# Properties predicted by machine learning for materials that may not exist (not simulated directly)

[ML-r²SCAN+rVV10] triclinic Cs4Rb2Ce6Pb3Se18 [P-1, #2]: effective mass of electrons = 47 m0
[ML-r²SCAN+rVV10] triclinic Li4Mg3Cu2Sn3S12 [P-1, #2]: effective mass of electrons = 0.37 m0
[ML-r²SCAN+rVV10] orthorhombic PtWO4 [Pnma, #62]: effective mass of electrons = 2.20 m0
[ML-r²SCAN+U] monoclinic InGaVF6 [C2/m, #12]: effective mass of electrons = 0.80 m0
[ML-r²SCAN+U] monoclinic InSbO(PO4) [Cm, #8]: effective mass of electrons = 1.41 m0
[ML-r²SCAN+rVV10, without spin-orbit coupling, over all directions] hexagonal TbScS3 [P-6, #174]: effective mass of electrons = 0.69 m0
[ML-r2SCAN] rhombohedral Fr2LiAl3F12 [R-3m, #166]: effective mass of electrons = 0.48 m0
[ML-r2SCAN] Ga16As15N [I-43m]: effective mass of electrons = 0.065 m0
[ML-r²SCAN+rVV10] rhombohedral ZrH11C17Br3O6 [R-3, #148]: effective mass of electrons = 7.6 m0
[ML-r²SCAN+U] orthorhombic SmZrO3 [Pnma, #62]: effective mass of electrons = 1.55 m0
[ML-r2SCAN] tetragonal GdNpO4 [I41/amd, #141]: effective mass of electrons = 3.9 m0
[ML-r²SCAN+rVV10] rhombohedral BeAlAsPo [R3m, #160]: effective mass of electrons = 0.29 m0
[ML-r²SCAN+rVV10] orthorhombic BaSb2Se4 [Cmcm, #63]: effective mass of electrons = 0.192 m0
[ML-r2SCAN] tetragonal Pu(IO3)4 [P42/n, #86]: effective mass of electrons = 34 m0
[ML-r²SCAN+rVV10] triclinic C10H9CuN2O8 [P-1, #2]: effective mass of electrons = 12.3 m0
[ML-r²SCAN+rVV10] monoclinic C12H12V2O4S2 [C2/c, #15]: effective mass of electrons = 8.6 m0
[ML-r2SCAN] cubic BaSnF6 [Fm-3m, #225]: effective mass of electrons = 0.72 m0
[ML-r²SCAN+rVV10] hexagonal Rb4Ba3Li9Se3I13 [P63mc, #186]: effective mass of electrons = 0.70 m0
[ML-r2SCAN] rhombohedral Ca3MoO6 [R-3, #148]: effective mass of electrons = 2.58 m0
[ML-r2SCAN] monoclinic Pr2Ti3O8Cl2 [P21, #4]: effective mass of electrons = 3.5 m0
[ML-r²SCAN+rVV10] rhombohedral Na3LaTe3 [R-3, #148]: effective mass of electrons = 1.41 m0
[ML-r²SCAN+rVV10, without spin-orbit coupling, over all directions] cubic Tm2CdS4 [Fd-3m, #227]: effective mass of electrons = 0.274 m0
[ML-r2SCAN] monoclinic CsFr2Pb2F7 [C2/m, #12]: effective mass of electrons = 0.65 m0
[ML-r²SCAN+rVV10] orthorhombic LiZnGaSi3S3 [Pmc21, #26]: effective mass of electrons = 0.38 m0
[ML-r²SCAN+rVV10] orthorhombic Cs2RuBr2F4 [Fmmm, #69]: effective mass of electrons = 29 m0
[ML-r²SCAN+rVV10] tetragonal Cs2Mg3In6Se2O17 [I-4m2, #119]: effective mass of electrons = 0.60 m0
[ML-r²SCAN+rVV10] monoclinic CsKNa4Li4I10 [C2/m, #12]: effective mass of electrons = 0.34 m0
[ML-r²SCAN+rVV10] hexagonal HgF2 [P63mc, #186]: effective mass of electrons = 0.32 m0
[ML-r2SCAN] monoclinic Fe4Bi4Te12P10Pb7 [C2/c, #15]: effective mass of electrons = 0.86 m0
[ML-HSE06 with spin-orbit coupling where it matters, over all directions] orthorhombic Sr2SiO4 [Pnma, #62]: effective mass of electrons = 0.47 m0
[ML-HSE06 with spin-orbit coupling where it matters, over all directions] monoclinic K2NaBP2 [C2/m, #12], carriers: electrons: effective mass of electrons = 0.94 m0
[ML-r²SCAN+rVV10] monoclinic Rb2YLaSe4 [P2/m, #10]: effective mass of electrons = 0.61 m0